Machine-learning estimates, not calculations

1. F-43m InP(111)B on R-3m NaInSe2(01-12): estimated r2SCAN+rVV10 interfacial work of separation 0.92 J m⁻²